Al₂Te₂Se (P1) by ML-r2SCAN+rVV10 → estimated derivative of the smallest direct gap with respect to ln V 1.42 eV
YBiP₂Se₆(100) slab (Fmm2), from the bulk band edges by ML-DFT-HSE06 → electron affinity 4.15 eV